Estimates for ideal, clean interfaces

[ML-predicted r²SCAN+rVV10] I41/amd Sn(100) on R-3m Ba3As2O8(0001) (remark: this method failed a lab check: work of separation): work of separation = 0.32 J/m²
[ML-predicted r²SCAN+rVV10] VH2(110) on Mo2C(010): work of separation = 4.08 J/m²
[ML-predicted r²SCAN+rVV10] CaAg(001) on GaP(110) (remark: this method failed a lab check: work of separation): work of separation = 1.69 J/m²
[ML-predicted r²SCAN+rVV10] NbRu(110) on NdPO4(001) (remark: this method failed a lab check: work of separation): work of separation = 1.59 J/m²
[ML-predicted r²SCAN+rVV10] NaF(100) on GaSb(100): work of separation = 0.41 J/m²
[ML-predicted r²SCAN+rVV10] I4/mmm In(001) on Pm-3m TbZn(110): work of separation = 1.78 J/m²
[ML-predicted r²SCAN+rVV10] SrMoO4(112) (scheelite type) with a Pb(001) overlayer (remark: this method failed a lab check: a work of adhesion's change between two substrates): work of separation = 0.4 J/m²
[ML-predicted r²SCAN+rVV10] NaTaO3(120) (orthorhombic perovskite type) with a Cr(110) overlayer (remark: this method failed a lab check: a work of adhesion's change between two substrates): work of separation = 1.49 J/m²
[ML-predicted r²SCAN+rVV10] Pbcn W2C(101) on Pm-3m ScAl3(110): work of separation = 4.11 J/m²
[ML-predicted r²SCAN+rVV10] ZrSi(001) on BaSnF6(01-12) (remark: this method failed a lab check: work of separation): work of separation = 1.71 J/m²
[ML-predicted r²SCAN+rVV10] AgCuS(010) on SrBi2Ta2O9(100): work of separation = 0.75 J/m²
[ML-predicted r²SCAN+rVV10] Pnna GeAsSe(001) on R-3m KNdS2(0001): work of separation = 0.24 J/m²